This document contains no calculations or measurements, only machine-learned estimates of what each named method would give. Some random noise has been added.

The surrogate r2SCAN+rVV10 data give the film-substrate work of separation (including relaxation, with the impurity remaining on the surface where it is more stable) for a film of Pd(001) on lithiophosphate-type Li3PO4(010) with 1/4 ML of B at the interface (remark: this method failed a lab check: a work of adhesion's change between two substrates) as about 0.9 J/m2.
The surrogate r2SCAN+rVV10 prediction for the relaxed work of separation (impurity left on the energetically preferred surface) of an interface holding Mn at 0.17 monolayer coverage between CuPd(110) and La2SiO5(-101) (X1 oxyorthosilicate structure) (remark: this method failed a lab check: a work of adhesion's change between two substrates) is 1.34 J/m2.
Surrogate r2SCAN+rVV10 predicts the interfacial work of separation (both surfaces relaxed, impurity retained by the one that binds it more strongly) for the Mo(110)/TaN-ended Ta2N(10-11) (ε-Fe2N structure) interface after the addition of an amount of H equivalent to 0.80 ML (remark: this method has passed no lab check, and failed one on pairs that react) to be about 2.51 J/m2.
Surrogate r2SCAN | the Ag(111)/TaB(101) (CrB structure) interface after the addition of 4.2e14 atoms/cm² of S (remark: not checked against measurements) | interfacial work of separation (both surfaces relaxed, impurity retained by the one that binds it more strongly) | 0.6 J/m2
For Os(0001) deposited over 10.5 atoms/nm² of O on Co2Si-type Ni2Si(210) (remark: not checked against measurements), surrogate r2SCAN gives the relaxed adhesion energy (work per area to split the interface, minimized over which surface keeps the impurity) as about 1.0 J/m².
For a system consisting of the Pb(001)/molybdenum disilicide-type WSi2(110) boundary decorated with F at 14.1 atoms per nm² (remark: this method has passed no lab check, and failed one on pairs that react), the surrogate r2SCAN+rVV10 relaxed separation energy per unit area is 1.2 J/m².
For the relaxed adhesion energy (work per area to split the interface, minimized over which surface keeps the impurity) for W(110) on α-cristobalite-type SiO2(101) with 3.7e14 atoms/cm² of Cl where the two meet (remark: not checked against measurements), the surrogate r2SCAN value is 0.05 J/m².
When Au(111) on BaWO4(001) (scheelite structure) with B at 7.4 atoms per nm² where the two meet (remark: this method failed a lab check: a work of adhesion's change between two substrates) is treated with surrogate r2SCAN+rVV10, the separation energy per unit area (after relaxation, impurity kept on the side that minimizes the energy) is 1.1 J/m2.
Next is Y(0001) in contact with rock salt-type HfC(001) across an interface containing Zr at a dose of 9.3e14 cm^-2 (remark: not checked against measurements), where surrogate r2SCAN puts the work of separation (relaxed separated slabs minus the joined interface, per unit area, with the impurity on its preferred side) at 2.2 J/m2.
Surrogate r2SCAN+rVV10 relaxed separation work for Rh(111) on Si-ended La2SiO5(010) (X1 oxyorthosilicate structure) with C impurities at 1.3e15 cm⁻² where the two meet (remark: this method failed a lab check: a work of adhesion's change between two substrates): about 0.9 J/m².
When Au(111) on Ta2Si(112) (CuAl2 structure) with 4.6e14 C atoms per square centimetre where the two meet (remark: this method has passed no lab check, and failed one on pairs that react) is treated with surrogate r2SCAN+rVV10, the interfacial work of separation (both surfaces relaxed, impurity retained by the one that binds it more strongly) is about 1.8 J/m2.
The relaxed adhesion energy (work per area to split the interface, minimized over which surface keeps the impurity) for Si3N4(0001) (β-silicon nitride structure) covered first with Cl impurities at 2.0e14 cm⁻² and then with Re(0001) (remark: not checked against measurements), according to surrogate r2SCAN, is about 2.0 J/m².
Checked the surrogate r2SCAN+rVV10 work of separation for the Ni(001)-on-N-ended TaN(11-21) (ε-TaN structure) interface carrying Cr at an areal density of 3.8 nm^-2 (remark: this method has passed no lab check, and failed one on pairs that react) and got about 3.4 J/m2.
The entry for the CuPd(110)/β-YF3-type YF3(001) interface with 0.36 ML of B (remark: this method failed a lab check: a work of adhesion's change between two substrates) records the surrogate r2SCAN+rVV10 relaxed work of separation (impurity left on the energetically preferred surface) as 0.55 J/m2.
Evaluating the relaxed separation energy per unit area for an interface holding C at a coverage of 0.17 ML between CoAl(110) and MoB2(01-12) (rhombohedral MoB2 structure) (remark: not checked against measurements) with surrogate r2SCAN gives 3.2 J/m².
According to surrogate r2SCAN+rVV10, the relaxed separation energy per unit area for the Co(0001)/molybdenum disilicide-type MoSi2(001) stack with 9.8 H atoms per square nanometre between the layers (remark: this method has passed no lab check, and failed one on pairs that react) equals 2.8 J/m2.
